Neither calculated nor measured, every value below is a machine-learned model's estimate of what the named method would find. Some random noise has been added.

The predicted segregation energy for the Ta_i defect where amorphous ErLaO3 meets Si(001) (remark: an idealized interface; a learned potential made the glass), using ML-r2SCAN, is about -3.40 eV.
The short answer is that the ML-r2SCAN segregation energy (dopant energy at the best interface site minus that inside the semiconductor) for Mo at an interstitial site sitting between the Hf film and the Ge(001) surface (remark: an idealized interface) is -3.57 eV.
With the ML-r2SCAN functional, the bulk-to-interface segregation energy for P occupying one Si site at the buried interface of Pt7Cu (relaxed from COD 9017665)-covered Si(110) (remark: an idealized interface) works out to -0.84 eV.
For a single C atom replacing Zn directly beside substitutional Si on the Zn site in wurtzite ZnO, the neutral-state binding energy expected from ML-HSE06 is about 0.0 eV.
Note that the ML-HSE06 complex binding energy (sum of the two neutral formation energies minus that of the neutral pair) for Ca substituting for W directly beside Bi substituting for S in bulk 2H-WS2 is about 0.4 eV.
As for a substitutional Ni atom and one C atom in place of a host Si atom in adjacent positions in the Si (Fd-3m) lattice (remark: all defects neutral), the pairwise binding energy with ML-HSE06 comes out at 0.3 eV.
Note that the ML-HSE06 stepwise interstitial binding energy for the complex formed when an extra Al atom between lattice sites joins a vacancy with two C on neighbouring lattice sites in germanium (remark: all defects neutral) is 6.13 eV.
With exchange and correlation described by ML-HSE06, the neutral binding energy (referenced to the two isolated neutral defects, positive if pairing is favoured) for a complex of substitutional Cl on the S site and the Bi-on-S substitution at nearest-neighbour separation in bulk 2H-WS2 is about 1.1 eV.
The ML-r2SCAN functional places the segregation energy per dopant atom for the O interstitial at the interface that Ge(111) forms with Cr (remark: an idealized interface) at about -1.3 eV.
We consider H at an interstitial site placed at the amorphous CaO-on-Si(001) interface (remark: an idealized interface; a learned potential made the glass), for which the ML-r2SCAN bulk-to-interface transfer energy (dopant energy at the best interface site minus that in the semiconductor) is -1.0 eV.
Result for the La-on-Ge substitution next to the N_i defect in SiGe, ordered as zinc blende (the real alloy is random), ML-HSE06 level, defect binding energy (pair and separate parts all uncharged, positive means bound): about 2.66 eV.
Here the relaxed separation energy per unit area for an interface holding 0.21 ML of N between Ag(111) and ZrO2-ended BaZrO3(001) (cubic perovskite structure) (remark: not checked against measurements) is given by ML-r2SCAN as 0.8 J/m2.
Question: For silicon with one Co atom in place of a host Si atom sitting right next to Zr on the Si sublattice, what is the binding energy (neutral pair relative to its separate neutral parts, positive if bound) in ML-HSE06? Answer: 1.2 eV.
The ML-HSE06 functional places the defect-defect binding energy for Ge on the Y sublattice and an interstitial H atom in adjacent positions in the Y2O3 (Ia-3) lattice (remark: all defects neutral) at 1.1 eV.
For V(110)/NaF(001) (rock salt structure) with 4.8 atoms of Si per square nanometre between film and substrate (remark: this method failed a lab check: a work of adhesion's change between two substrates), the ML-r2SCAN+rVV10 work of adhesion (energy per area to part the interface into relaxed surfaces, leaving the impurity where the energy is lower) is 0.49 J/m2.
The relaxed work of separation (impurity left on the energetically preferred surface) that ML-r2SCAN+rVV10 assigns to the Pd(001)-on-ZrO2(-111) (baddeleyite structure) interface carrying a sheet density of 5.6e14 H atoms per cm² (remark: this method failed a lab check: a work of adhesion's change between two substrates) is 1.20 J/m².
In the ML-r2SCAN description of an interstitial Na atom at the interface that Si(001) forms with amorphous Sc0.6La0.4O1.5 (remark: an idealized interface; a learned potential made the glass), the interface segregation energy (referenced to the dopant inside the semiconductor, negative if the best interface site attracts it) is about -4.2 eV.
